Estimated by a model fitted to DFT

crystal & method & remark & ideal work of separation [J/m2] \\
\hline
PdSb$_{2}$(100) [Pa-3] on a TiC(100) [Fm-3m] substrate & estimated r2SCAN+rVV10 & - & 1.01 \\
PtSi(011) [Pnma] on a NbRh$_{3}$(100) [Pm-3m] substrate & estimated r2SCAN+rVV10 & - & 3.95 \\
Ag(111)/Ta$_{2}$C(01−12) & estimated r2SCAN+rVV10 & this method has passed no lab check, and failed one on pairs that react & 2.46 \\
MoO$_{2}$(100) [P4$_{2}$/mnm] on a ScS(100) [Fm-3m] substrate & estimated r2SCAN+rVV10 & - & 1.8 \\
Cu(001)/Nb$_{2}$C(01−11) & estimated r2SCAN+rVV10 & this method has passed no lab check, and failed one on pairs that react & 3.28 \\
Ru(0001) [P6$_{3}$/mmc] on a BaTiF$_{6}$(11-20) [R-3m] substrate & estimated r2SCAN+rVV10 & this method failed a lab check: work of separation & 0.53 \\
Au(111) [Fm-3m] on a Xe(111) [Fm-3m] substrate & estimated r2SCAN+rVV10 & this method failed a lab check: work of separation & 0.29 \\
TiSi$_{2}$(010) [Cmcm] on a ScRh$_{3}$(100) [Pm-3m] substrate & estimated r2SCAN+rVV10 & - & 5.39 \\